Estimated by a model fitted to DFT

At the ML-predicted HSE06 level, a nearest-neighbor pair of an extra, interstitial Be atom and W at a Hf site in monoclinic HfO2 (P21/c) (remark: shallow levels aren't counted) shows a +1/0 thermodynamic level (from VBM) of 4.27 eV.
According to surrogate HSE06, Mo substituting for Sn next to an extra, interstitial N atom in rutile SnO2 (remark: shallow levels aren't counted) has a +2/+1 thermodynamic level (from VBM) of 1.11 eV.
At the surrogate HSE06 level, an extra, interstitial Fe atom beside O at a C site in 4H-SiC (P63mc) (remark: shallow levels aren't counted) shows a transition level above valence band (+3/+2) of 0.38 eV.
At the surrogate HSE06 level, Nb on Al's site next to Sn on Al's site in α-Al2O3 (R-3c) (remark: shallow levels aren't counted) shows a transition level above valence band (-1/-2) of 7.34 eV.
At the ML-estimated HSE06 level, Ga on C's site next to interstitial H in diamond (remark: shallow levels aren't counted) shows a 0/-1 charge-state transition energy above the VBM of 4.29 eV.
At the ML-predicted HSE06 level, the C_Si-Ni_i complex in orthorhombic Si2N2O (remark: shallow levels aren't counted) shows a ε(0/-1) referenced to the valence band edge of 4.92 eV.
At the ML-HSE06 level, Nb substituting for W immediately neighbouring one C atom in place of a host Se atom in bulk 2H-WSe2 (remark: shallow levels aren't counted) shows a position of the -1/-2 level above the VBM of 1.09 eV.
According to ML-HSE06, the V_Si-H_i complex in α-quartz SiO2 (remark: shallow levels aren't counted) has a transition level above valence band (-2/-3) of 5.36 eV.
At the ML-estimated HSE06 level, a Co interstitial beside Na in place of one Mg atom in MgO (Fm-3m) (remark: shallow levels aren't counted) shows a transition level above valence band (-1/-2) of 6.48 eV.
According to ML-estimated HSE06, the nearest-neighbour configuration of substitutional C on the N site and Na at a site normally held by Al in w-AlN (remark: shallow levels aren't counted) has a thermodynamic charge transition level (+2/-1) from the valence band of 1.65 eV.
At the estimated HSE06 level, Ga on the O site paired with a Mo_In substitution in bixbyite In2O3 (Ia-3) (remark: shallow levels aren't counted) shows a location of ε(+6/+2) above the valence band edge of 0.9 eV.
According to ML-HSE06, a nearest-neighbor pair of a Ca_Ge substitution and Ba on the Ge site in rutile GeO2 (P42/mnm) (remark: shallow levels aren't counted) has a transition level for 0/-2 relative to the VBM of 1.63 eV.
According to ML-predicted HSE06, a vanadium interstitial defect neighboring a Co interstitial defect in hexagonal lanthanum oxide (P-3m1, trigonal) (remark: shallow levels aren't counted) has a charge-state transition level (+4/+3) referenced to the VBM of 2.6 eV.
According to ML-predicted HSE06, Sr occupying one Zr site next to the Zr_i defect in monoclinic ZrO2 (remark: shallow levels aren't counted) has a +3/+2 charge-state transition energy above the VBM of 0.32 eV.
According to ML-predicted HSE06, Ca substituting for Ti in the first coordination shell of a single As atom replacing O in anatase TiO2 (remark: shallow levels aren't counted) has a transition level above valence band (-1/-2) of 2.84 eV.
At the surrogate HSE06 level, Ti on Hf's site next to interstitial K in hafnon, HfSiO4 (remark: shallow levels aren't counted) shows a location of ε(+1/0) above the valence band edge of 3.23 eV.